Estimates, from a fitted model

Columns: ML-estimated T_m [kelvins]; ML-estimated room-temperature thermal conductivity [W/m·K]
K3LaBr6: 895 0.71
Cs3PrI6: 950 0.410
B3AsTe3: 1114 10.1
Zr5B3: 2194 23.3
LaCr2B5: 2429 17.1
Na8SnO6: 1362 3.97
potassium calcium trichloride: 968 1.88
Sr4Ag3Ge: 967 8.0